Estimates for ideal, clean interfaces

{"compound": "I41/amd Sn(101) on P-1 In4Sn3O12(001)", "method": "estimated r2SCAN+rVV10", "remark": "this method failed a lab check: work of separation", "interface separation energy [J/m^2]": 1.17}
{"compound": "TmAu(111) (Pm-3m)/MgPd(100) (Pm-3m) interface", "method": "estimated r2SCAN+rVV10", "interface separation energy [J/m^2]": 2.85}
{"compound": "ruthenium ditelluride (110) (Pa-3)/titanium dioxide (110) (P4₂/mnm) interface", "method": "estimated r2SCAN+rVV10", "interface separation energy [J/m^2]": 0.63}
{"compound": "cobalt monosilicide (110) (P2₁3)/sodium bromide (100) (Fm-3m) interface", "method": "estimated r2SCAN+rVV10", "remark": "this method failed a lab check: work of separation", "interface separation energy [J/m^2]": 0.36}
{"compound": "Zr₅Al₃C(0001) (P6₃/mcm)/vanadium diboride (10-11) (P6/mmm) interface", "method": "estimated r2SCAN+rVV10", "interface separation energy [J/m^2]": 4}
{"compound": "lanthanum(0001) (P6₃/mmc)/neodymium oxide (0001) (P-3m1) interface", "method": "estimated r2SCAN+rVV10", "remark": "this method failed a lab check: work of separation", "interface separation energy [J/m^2]": 1.52}
{"compound": "ruthenium(10-10) (P6₃/mmc)/boron suboxide (10-11) (R-3m) interface", "method": "estimated r2SCAN+rVV10", "remark": "this method failed a lab check: work of separation", "interface separation energy [J/m^2]": 3.94}
{"compound": "tungsten(110)/β-gallia-structured alumina(100)", "method": "estimated r2SCAN+rVV10", "remark": "this method failed a lab check: a work of adhesion's change between two substrates", "work of interfacial separation per unit area [J/m^2]": 0.78}
{"compound": "iridium(110) (Fm-3m)/PtSn(10-10) (P6₃/mmc) interface", "method": "estimated r2SCAN+rVV10", "interface separation energy [J/m^2]": 3.21}
{"compound": "LiGa(100) (Fd-3m)/molybdenum ditelluride (0001) (P6₃/mmc) interface", "method": "estimated r2SCAN+rVV10", "remark": "this method failed a lab check: work of separation", "interface separation energy [J/m^2]": 0.41}
{"compound": "Ta(110) on Sc-ended ScB2(0001) (aluminium diboride structure)", "method": "estimated r2SCAN+rVV10", "remark": "this method has passed no lab check, and failed one on pairs that react", "work of interfacial separation per unit area [J/m^2]": 3.59}
{"compound": "Fd-3m LuRh2(100) on Fm-3m YP(100)", "method": "estimated r2SCAN+rVV10", "interface separation energy [J/m^2]": 2.27}
{"compound": "silver(100) (Fm-3m)/germanium dioxide (10-10) (P3₁21) interface", "method": "estimated r2SCAN+rVV10", "remark": "this method failed a lab check: work of separation", "interface separation energy [J/m^2]": 1.8}
{"compound": "Mo₃Ge(100) (Pm-3n)/molybdenum diphosphide (010) (Cmc2₁) interface", "method": "estimated r2SCAN+rVV10", "interface separation energy [J/m^2]": 3.06}
{"compound": "P63/mcm Nb5N6(10-12) on Fm-3m Au(110)", "method": "estimated r2SCAN+rVV10", "interface separation energy [J/m^2]": 1.89}
{"compound": "Ta(110) on NbO(110) (niobium monoxide structure)", "method": "estimated r2SCAN+rVV10", "remark": "this method has passed no lab check, and failed one on pairs that react", "work of interfacial separation per unit area [J/m^2]": 3.89}